Machine-learning estimates, not calculations

magnesium(0001)/ZrO2-terminated barium zirconate (001) interface by ML-predicted r²SCAN+rVV10 (remark: this method failed a lab check: a work of adhesion's change between two substrates) => interfacial work of separation 0.71 J/m2
RbLaO2(10-14)/sodium hydride (100) by ML-predicted r²SCAN+rVV10 => interfacial work of separation 0.36 J/m2
copper gallium diselenide (101)/aluminum antimonide (110) by ML-predicted r²SCAN+rVV10 => interfacial work of separation 0.74 J/m2
copper gallium diselenide (110)/InGaSb2(100) [zincblende (110)] by ML-predicted r²SCAN+rVV10 => interfacial work of separation 0.48 J/m2